Estimates for ideal, clean interfaces

ML-predicted r²SCAN+rVV10 gives C2/m Ni3Sn4(100) on C2/m Ti8Se3(001) a work of separation of 2.8 J/m².
ML-predicted r²SCAN+rVV10 predicts that Pm-3m TmMg(100) on Cmcm Zr3AlN(001) has a work of separation of 2.5 J/m².
ML-predicted r²SCAN+rVV10 predicts that the Ni(001)/Sc-ended ScB2(11−21) (aluminium diboride structure) interface (remark: this method has passed no lab check, and failed one on pairs that react) has a work of separation of 3.9 J/m².
ML-predicted r²SCAN+rVV10 gives V(100) on a V3Sn(111) substrate a work of separation of 4.49 J/m².
ML-predicted r²SCAN+rVV10 predicts that Cu2SnTe3(010) on a MgCu2(110) substrate has a work of separation of 1.63 J/m².
ML-predicted r²SCAN+rVV10 predicts that Fd-3m Pd13Te3(100) on Pm-3m ZrRu(100) has a work of separation of 5.06 J/m².
ML-predicted r²SCAN+rVV10 predicts that HoRh(110) on a PdCoO2(01-12) substrate has a work of separation of 3.12 J/m².
ML-predicted r²SCAN+rVV10 gives wurtzite CuI(10-10) on a PbS(111) substrate a work of separation of 0.34 J/m².
ML-predicted r²SCAN+rVV10 gives MgB2(10-10) on a Mo3Ge(111) substrate a work of separation of 5.99 J/m².
ML-predicted r²SCAN+rVV10 predicts that Li2S(110) on a SrSnO3(001) substrate has a work of separation of 1.37 J/m².
ML-predicted r²SCAN+rVV10 predicts that the Ag(111)/Ti-ended Ti3SiC2(0001) (312 MAX structure) interface (remark: this method has passed no lab check, and failed one on pairs that react) has a work of separation of 3.31 J/m².
ML-predicted r²SCAN+rVV10 predicts that P4/mbm Ta3B2(110) on P213 PtAl(100) has a work of separation of 3.82 J/m².
ML-predicted r²SCAN+rVV10 gives P42/mnm TaO2(100) on P-6m2 MoC(10-11) a work of separation of 2.75 J/m².
ML-predicted r²SCAN+rVV10 gives Ag(111) on a Tl2PtCl6(111) substrate (remark: this method failed a lab check: work of separation) a work of separation of 0.86 J/m².
ML-predicted r²SCAN+rVV10 predicts that I-42d AgAlSe2(101) on P3121 BaZnO2(01-12) has a work of separation of 1.65 J/m².
ML-predicted r²SCAN+rVV10 gives Mg2Si(111) on a WSe2(0001) substrate a work of separation of 0.48 J/m².
ML-predicted r²SCAN+rVV10 gives P63/mmc CaIn2P2(10-10) on Fd-3m Ge(110) a work of separation of 0.95 J/m².
ML-predicted r²SCAN+rVV10 predicts that I4/mcm Mo5Ge3(110) on P213 ZrOS(110) (remark: this method failed a lab check: work of separation) has a work of separation of 1.63 J/m².
ML-predicted r²SCAN+rVV10 predicts that Al(100) on a TiSb2(110) substrate has a work of separation of 1.79 J/m².
ML-predicted r²SCAN+rVV10 gives CoAl2O4(100) on a PbZrO3(001) substrate a work of separation of 2.21 J/m².
ML-predicted r²SCAN+rVV10 gives Pd2Si(10-10) on a Nb21S8(100) substrate a work of separation of 3.16 J/m².
ML-predicted r²SCAN+rVV10 gives tetragonal MoO2(100) on a CuBS2(101) substrate (remark: this method failed a lab check: work of separation) a work of separation of 0.8 J/m².
ML-predicted r²SCAN+rVV10 predicts that TiRe(111) on a MoSi2(001) substrate has a work of separation of 5.38 J/m².
ML-predicted r²SCAN+rVV10 gives TiH2(101) on a MgB9N(0001) substrate (remark: this method failed a lab check: work of separation) a work of separation of 2.17 J/m².
ML-predicted r²SCAN+rVV10 predicts that Pm-3m Ti3InN(110) on I-42d AgInSe2(110) (remark: this method failed a lab check: work of separation) has a work of separation of 2.84 J/m².
ML-predicted r²SCAN+rVV10 gives Fm-3m Pb(110) on P-4m2 InGaP2(100) [zincblende (110)] (remark: this method failed a lab check: work of separation) a work of separation of 0.81 J/m².
ML-predicted r²SCAN+rVV10 predicts that Mo2N(001) on a HfIr3(100) substrate has a work of separation of 4.67 J/m².
ML-predicted r²SCAN+rVV10 gives the Cu(001)/LaPO4(001) (monazite structure) interface (remark: this method failed a lab check: a work of adhesion's change between two substrates) a work of separation of 0.79 J/m².
ML-predicted r²SCAN+rVV10 predicts that MgBr2(0001) on a CuGaSe2(101) substrate has a work of separation of 0.15 J/m².
ML-predicted r²SCAN+rVV10 gives ScRh3(110) on a Ba3P2O8(0001) substrate (remark: this method failed a lab check: work of separation) a work of separation of 0.78 J/m².
ML-predicted r²SCAN+rVV10 predicts that hexagonal Co(10-11) on a Co2Si(001) substrate has a work of separation of 4.24 J/m².
ML-predicted r²SCAN+rVV10 gives Immm V3B4(001) on P-43m Cu3NbS4(110) (remark: this method failed a lab check: work of separation) a work of separation of 1.81 J/m².